Estimates, from a fitted model

# ML-estimated index n; ML-estimated formation enthalpy [eV/atom]; ML-estimated thermal conductivity κ [W/(cm K)]; ML-estimated high-frequency dielectric constant
H6FeGe4O6: 1.8 -1.00 0.0247 3.39
Sr4SeS3: 2.1 -2.44 0.059 4.40
Ag2TiTlF6: 1.8 -2.33 0.0051 3.10
Mn2Li2S3O12: 1.6 -1.95 0.0204 2.58
Tl5.4Na3.6O2: 2.2 -0.60 0.095 8.7
V2H8Cd2S3O12: 1.8 -1.37 0.0112 3.26
RbSi2BO6: 1.6 -2.94 0.0262 2.44
FeSiBi4O9: 2.3 -1.68 0.0116 5.1
Be2GeS4: 2.3 -0.89 0.071 5.4
ZnCsF3: 1.5 -2.86 0.0201 2.22
Cd0.95Zn0.05F2: 1.6 -2.43 0.0304 2.40
RbNaSO4: 1.5 -2.09 0.0128 2.27
Ba4RbO3N2H4Br: 1.8 -1.70 0.0117 3.19
NH1.6O2.4CdCl3: 1.7 -0.67 0.0101 2.92
LaSI0.9Cl0.1: 2.3 -2.25 0.0083 5.3
TeOF4: 1.4 -1.82 0.0170 2.22